{"compound": "NaInP2Ni6", "space_group": "#148", "method": "ML-r2SCAN+rVV10", "K0 [GPa]": 120}
{"compound": "BaGdNi2O6", "space_group": "Pnma", "method": "ML-r2SCAN+U", "K0 [GPa]": 151}
{"compound": "Nb2Zr", "space_group": "#1", "method": "ML-r2SCAN+D4", "K0 [GPa]": 137}
{"compound": "Sn2Pd5Mn3", "space_group": "#166", "method": "ML-DFT (r2SCAN)", "K0 [GPa]": 138}
{"compound": "Sn2Au15Sr2", "space_group": "#2", "method": "ML-DFT (r2SCAN)", "K0 [GPa]": 98}
{"compound": "Zr6Sb2Sc", "space_group": "#225", "method": "ML-DFT (r2SCAN)", "K0 [GPa]": 102}
{"compound": "RuNiCo3Y8F3", "space_group": "#119", "method": "ML-DFT (PBEsol)", "K0 [GPa]": 88}
{"compound": "orthorhombic perovskite PaNaO3", "method": "ML-DFT (r2SCAN)", "K0 [GPa]": 103}
{"compound": "HgNaF3", "space_group": "#221", "method": "ML-DFT (r2SCAN)", "K0 [GPa]": 67}
{"compound": "Zr7Tc21Ni12", "space_group": "P2/m", "method": "ML-DFT (r2SCAN)", "K0 [GPa]": 243}
{"compound": "CoMg2Ge", "space_group": "#194", "method": "ML-DFT (r2SCAN)", "K0 [GPa]": 82}
{"compound": "GaTi4C2As", "space_group": "#187", "method": "ML-DFT (r2SCAN)", "K0 [GPa]": 161}